Estimates from a network trained on simulations for known or invented materials (not first-principles results).

With ML-r²SCAN with HSE06 band edges, we obtain for a TiC contact on H-terminated diamond(100) (remark: this method failed a lab check) an n-SBH of 4.91 eV. Calculations on Zr5Tl5Si6Te9Au5 (Cmce) with ML-r²SCAN+rVV10 yield an E_form of -0.55 eV atom⁻¹. With ML-r²SCAN+D3, we obtain for amorphous Ga22S78 (remark: a learned potential made the glass) a formation energy of -0.25 eV atom⁻¹. Calculations on the interface between amorphous Hf0.7Lu0.3O1.85 and GaAs with ML-r²SCAN with hybrid band edges (remark: a learned potential made the glass; this method failed a lab check) yield a conduction-band edge of Hf0.7Lu0.3O1.85 above that of GaAs of 2.12 eV. With ML-r²SCAN, we obtain for KNi3P7 (R3m) an E_form of -0.34 eV atom⁻¹. With an ML model of the study of adsorption in HSE06 (starting from r²SCAN's structures), we obtain for the (10-17) surface plane of Ce6Mg2Zr2N8O3 (R-3m) a hydrogen adsorption energy calculated with the HSE06 hybrid functional of -0.69 eV. With ML-r²SCAN, we obtain for Re3V on amorphous Al2O3 (remark: a learned potential made the glass; this method failed a lab check) a metal gate effective work function of 4.15 eV. Calculations on the Nb_Rh + Rh_Nb antisite pair in NbRh5Zn2 (I4/mmm) (charge: 0) with ML-r²SCAN yield a formation energy of a pair of neighbouring anti-site defects of 1.31 eV.